silver (111) (Fm-3m) deposited on KNdTe2 (10-14) (R-3m), fit 2; ML-r2SCAN+rVV10 with HSE06 band edges (remark: this method failed a lab check; 4f levels left out); Schottky barrier height for electrons 0.42 eV
yttrium disilicide (001) (I41/amd) deposited on silver indium sulfide (101) (I-42d); ML-r2SCAN+rVV10 with HSE06 band edges (remark: this method failed a lab check); Schottky barrier height for electrons 0.17 eV
titanium (10-10) (P63/mmc) deposited on CZTSe (001) (I-4), fit 3; ML-r2SCAN+rVV10 with HSE06 band edges (remark: this method failed a lab check); Schottky barrier height for electrons 0.16 eV
V3Sn (100) (Pm-3n) deposited on barium orthostannate (001) (I4/mmm); ML-r2SCAN+rVV10 with HSE06 band edges (remark: this method failed a lab check); Schottky barrier height for electrons 0.46 eV
Ti2AlN (0001) (P63/mmc) deposited on CaPtO3 (011) (Cmcm); ML-r2SCAN+rVV10 with HSE06 band edges (remark: this method failed a lab check); Schottky barrier height for electrons 1.78 eV
silver (100) (Fm-3m) deposited on Ba3GeO (010) (Pnma); ML-r2SCAN+rVV10 with HSE06 band edges (remark: this method failed a lab check); Schottky barrier height for electrons 0.67 eV
discandium carbide (0001) (P-3m1) deposited on RbLuO2 (0001) (R-3m); ML-r2SCAN+rVV10 with HSE06 band edges (remark: this method failed a lab check); Schottky barrier height for electrons 4.41 eV
Pm-3m MgPd(110) on C2/c CaGa4O7(100); ML-r2SCAN+rVV10 with HSE06 band edges (remark: this method failed a lab check); Schottky barrier height for electrons 0.83 eV